Machine-learning estimates, not calculations

formula  space group  case  theory  remark  result
4H-SiC  -  fluorine replacing a silicon atom beside aluminum replacing a carbon atom  surrogate HSE06  shallow levels aren't counted  position of the +2/+1 level above the VBM 0.84 eV
bulk hexagonal BN  -  substitutional Hf on the B site as a nearest neighbour of the N-on-B substitution  ML-predicted HSE06  shallow levels aren't counted  -1/-2 level relative to the VBM 5.42 eV
monoclinic ZrO2  P21/c  1NN complex of substitutional F on the O site with an interstitial Cu atom  ML-estimated HSE06  shallow levels aren't counted  0/-1 charge-state transition energy above the VBM 5.16 eV
polar orthorhombic HfO2  -  Se_O-Sr_Hf pair  surrogate HSE06  shallow levels aren't counted  -2/-3 ionization level above the VBM 5.96 eV
rutile SnO2  -  nearest-neighbor pair of a tellurium atom occupying an oxygen site and lanthanum in place of one tin atom  ML-estimated HSE06  shallow levels aren't counted  (+3/+1) level measured from the valence band maximum 1.17 eV
wurtzite AlN  -  S substituting for N in the first coordination shell of one W atom in place of a host Al atom  ML-HSE06  shallow levels aren't counted  transition level above valence band (+2/+1) 3.07 eV
alpha-Al2O3  R-3c  Li_Al-Co_i pair  ML-predicted HSE06  shallow levels aren't counted  -1/-2 level relative to the VBM 7.68 eV
rutile GeO2  -  interstitial Co next to interstitial H  ML-estimated HSE06  shallow levels aren't counted  +4/+3 ionization level above the VBM 0.21 eV